However they are worded, all statements below give machine-learned estimates of the named method's results, not calculations or measurements. Some random noise has been added.

Evaluating the binding energy (separated minus paired, all defects neutral) for a single Bi atom replacing Ge next to interstitial Sc in SiGe, ordered as zinc blende (the real alloy is random) with estimated HSE06 gives 0.3 eV.
The predicted defect-pair binding energy (all species neutral, positive for attraction) for substitutional Nb on the Si site next to Pd occupying one Si site in silicon, using estimated HSE06, is 1.79 eV.
The estimated HSE06 value of the defect-pair binding energy (all species neutral, positive for attraction) for Ag at a site normally held by Ge and Fe substituting for Si side by side in SiGe (F-43m) is 0.4 eV.
In the estimated r2SCAN description of Sb(0001) bonded to MoO2(010) (tugarinovite structure) with O at 1.29 monolayer coverage in between (remark: not checked against measurements), the interfacial work of separation (both surfaces relaxed, impurity retained by the one that binds it more strongly) is about 0.5 J/m².
Property: interstitial binding energy (relative to the existing neutral cluster and a distant neutral interstitial, positive if bound); system: the dopant-decorated vacancy Si4V in Ge (Fd-3m) with an extra Zn atom between lattice sites attached; estimated HSE06 value: 4.8 eV.
When Mg substituting for Si at the interface of SiGe3(001) with an overlayer of amorphous Ta0.8Zr0.2O2.4 (remark: an idealized interface; a learned potential made the glass) is treated with estimated r2SCAN, the bulk-to-interface segregation energy is about -1.6 eV.
Based on estimated HSE06, the binding energy (energy released when two neutral defects form a neutral pair) for C substituting for Ge and interstitial N side by side in Ge is estimated at 1.6 eV.
Property: segregation energy (final minus initial energy as the dopant leaves the semiconductor interior for the best interface site); system: Cu at an interstitial site located at the Si(110)/YZn boundary (remark: an idealized interface); estimated r2SCAN value: -1.7 eV.
